Surrogate-model predictions

alpha-Al2O3, nearest-neighbor pair of Ti substituting for Al and an As atom occupying an O site
functional: ML-estimated HSE06
complex binding energy for total charge -1: 0.52 eV

monoclinic HfO2, 1NN complex of the Na_i defect with the C-on-Hf substitution
functional: ML-predicted HSE06
Fermi-level-dependent binding energy at the conduction band's bottom: 2.58 eV